According to ML-r²SCAN and HSE06, SrCaSi2O6 (I213) has a static permittivity of 8.
According to ML-r2SCAN, the rubidium barium arsenide RbBaAs (F$\bar{4}$3m) has a static permittivity of 12.
At the ML-r²SCANh level, CaCdGe$_{2}$P$_{4}$ (I$\bar{4}$) shows a static permittivity of 14.
According to ML-r2SCAN, BaHf(ScO$_{3}$)$_{2}$ (R$\bar{3}$) has a static permittivity of 17.
According to ML-r2SCAN, the strontium zinc lead oxide Sr$_{3}$ZnPbO$_{6}$ (R$\bar{3}$c) has a static permittivity of 17.
According to ML-r2SCAN, the magnesium arsenide MgAs$_{4}$ (P2$_{1}$/c) has a static permittivity of 14.
According to ML-r²SCAN and r²SCAN+rVV10, K7NaNd8O16 (P-4m2) has a static permittivity of 16.
According to ML-r²SCAN and HSE06, KCuBF6 (Pnma) has a static permittivity of 5.2.
According to ML-r²SCAN+U and HSE06, Sr$_{6}$UVSi$_{3}$O$_{14}$ (P2$_{1}$2$_{1}$2$_{1}$) has a static permittivity of 13.
At the ML-r2SCAN level, BiNb$_{3}$(PO$_{4}$)$_{6}$ (R3) shows a static permittivity of 13.
At the ML-r²SCAN+U and HSE06 level, the magnesium mercury nickel oxide Mg$_{14}$HgNiO$_{16}$ (Pmmm) shows a static permittivity of 12.
At the ML-r²SCANh level, K2TaNbS3O3 (Cmmm) shows a static permittivity of 31.
According to ML-r2SCAN, the gallium niobium tungsten oxide GaNbWO$_{6}$ (P4$_{2}$nm) has a static permittivity of 37.
At the ML-HSE06 level, the potassium yttrium oxide KYO$_{2}$ (R$\bar{3}$m) shows a static permittivity of 13.
According to ML-r2SCAN, Hf3O5(O2) (P21/m) has a static permittivity of 18.
According to ML-r²SCAN+rVV10 and HSE06, the cesium actinium protactinium sulfide Cs$_{2}$Ac$_{2}$PaS$_{6}$ (R3m) has a static permittivity of 11.
At the ML-r2SCAN level, the vanadium tantalum oxide VTaO$_{5}$ (C2/c) shows a static permittivity of 39.
According to ML-r²SCAN and HSE06, Ca2ScOsO6 (P21/c) has a static permittivity of 21.
According to ML-r²SCANh, Mg8Cd4Zn4SeS15 (Cm) has a static permittivity of 7.
At the ML-r2SCAN level, Na$_{2}$[Sc(OH)$_{4}$]Cl (P4/nmm) shows a static permittivity of 8.
At the ML-HSE06 level, ZnTiTa2O8 (C2/c) shows a static permittivity of 32.
At the ML-r²SCAN and r²SCAN+rVV10 level, Sr5CaSe6 (C2/m) shows a static permittivity of 11.
According to ML-r2SCAN, CsNOF$_{2}$ (Pnma) has a static permittivity of 6.1.
According to ML-r²SCAN, with HSE06's ε∞, the titanium niobium zinc oxide TiNbZnO$_{6}$ (C2/m) has a static permittivity of 36.
At the ML-r²SCAN and r²SCAN+rVV10 level, the barium lanthanum telluride BaLa$_{2}$Te$_{4}$ (P4/nbm) shows a static permittivity of 17.
According to ML-r²SCAN and r²SCAN+rVV10, ordered Sc$_{2}$SbTe$_{1.5}$Se$_{1.5}$N (Pca2$_{1}$) has a static permittivity of 44.
At the ML-r2SCAN level, CsMg(SiO$_{3}$)F (Pc) shows a static permittivity of 7.
According to ML-r²SCAN+U and HSE06, the calcium cobalt ruthenium oxide Ca$_{3}$CoRuO$_{6}$ (C2/c) has a static permittivity of 15.
According to ML-HSE06, CaY6O4(PO4)4 (P-1) has a static permittivity of 13.
At the ML-r2SCAN level, PrIn(BO₃)₂ (R3̄) shows a static permittivity of 13.
At the ML-r2SCAN level, the bismuth vanadium oxide BiVO$_{4}$ (Pbcn) shows a static permittivity of 52.
According to ML-PBEsol+U, GeVO$_{4}$ (Cmmm) has a static permittivity of 45.